Approximate values from a learned model for known or invented materials (not first-principles results)

ML-DFT-r2SCAN run on ScHf₃Co₁₂ in No. 7 finished: density = 10.4 g/cm³
ML-DFT-r2SCAN run on CuHf₆N₄ in No. 164 finished: density = 13.2 g/cm³
ML-r2SCAN+U+rVV10 run on HfPtSe₂O₁₀ in No. 2 finished: density = 5.93 g/cm³
ML-DFT-r2SCAN run on LiCuC₃O₃N₃ in No. 15 finished: density = 2.63 g/cm³
ML-DFT-r2SCAN run on Sr₄Si₂B₂O₇ in No. 31 finished: density = 3.82 g/cm³
ML-r2SCAN+U run on FeAsO₄·H₂O in No. 15 finished: density = 3.75 g/cm³
ML-r2SCAN+rVV10 run on CuMnSnTe3 in P21/m finished: density = 6.49 g/cm³
ML-r2SCAN+U run on CuAl₃V₄O₁₆ in No. 10 finished: density = 3.79 g/cm³
ML-DFT-r2SCAN run on Sr₂PdPt₄Sn₃ in No. 115 finished: density = 10.5 g/cm³
ML-r2SCAN+rVV10 run on Ca₂NiTeO₆ in No. 147 finished: density = 5.00 g/cm³
ML-DFT-r2SCAN run on Ca6Ag2Al in P-3m1 finished: density = 2.80 g/cm³
ML-DFT-r2SCAN run on Li4SmMn2N5 in P63cm finished: density = 4.65 g/cm³
ML-DFT-r2SCAN run on Fe3Ge2P8Pd3 in P31m finished: density = 5.93 g/cm³
ML-DFT-r2SCAN run on SrGd2H4O2 in I4/mmm finished: density = 6.08 g/cm³
ML-DFT-r2SCAN run on La₆Ni₂₃ in No. 225 finished: density = 8.56 g/cm³
ML-DFT-r2SCAN run on Rb₂Fe₂CoS₄ in No. 69 finished: density = 3.76 g/cm³
ML-DFT-HSE06 run on Ga₂Se₄O₁₁ in No. 14 finished: density = 4.36 g/cm³
ML-DFT-r2SCAN run on Ca2RhTaO6 in P63/mmc finished: density = 6.17 g/cm³
ML-DFT-r2SCAN run on HfMnNi₄ in No. 1 finished: density = 10.4 g/cm³
ML-DFT-r2SCAN run on Ga₄Si in No. 136 finished: density = 5.28 g/cm³
ML-DFT-r2SCAN run on Nb₂ZnNi₃Pd₆ in No. 12 finished: density = 10.6 g/cm³
ML-DFT-r2SCAN run on In₉Sb₂S₄O₄ in No. 71 finished: density = 5.93 g/cm³
ML-r2SCAN+U+rVV10 run on CaCoTeO₆ in No. 9 finished: density = 4.96 g/cm³
ML-DFT-r2SCAN run on HfPdAuAl in No. 216 finished: density = 12.7 g/cm³
ML-DFT-r2SCAN run on BaMg2Hf2O7 in I4/mmm finished: density = 7.21 g/cm³
ML-DFT-r2SCAN run on Mg₁₂Cu₂Ag₂PtPb₂ in No. 71 finished: density = 5.32 g/cm³
ML-r2SCAN+rVV10 run on Cs₂HgTe₂ in No. 139 finished: density = 4.79 g/cm³
ML-DFT-r2SCAN run on Ti₃Rh₂ in No. 123 finished: density = 7.70 g/cm³
ML-DFT-r2SCAN run on AgZn3AlS5 in P1 finished: density = 4.01 g/cm³
ML-DFT-r2SCAN run on Ho₂Mn₂C₃ in No. 12 finished: density = 8.60 g/cm³
ML-DFT-r2SCAN run on La₂PdN in No. 63 finished: density = 7.56 g/cm³
ML-DFT-r2SCAN run on SrPt₃ZnB in No. 191 finished: density = 12.6 g/cm³